ML estimates for materials that may not exist (not first-principles results)

1. A15 W, dilute Ta solute: ML-r2SCAN heat of solution from its element -0.14 eV
2. MoV2O8 in C2/m, no. 12: ML-r2SCAN electronic permittivity 7.23
3. Be2MgP2 in P-3m1, no. 164: ML-HSE06 electronic permittivity 8.6
4. Pd2B in I4/mcm, no. 140, (211) facet: ML-BEEF-vdW, on RPBE's structures adsorption energy of N by BEEF-vdW -0.04 eV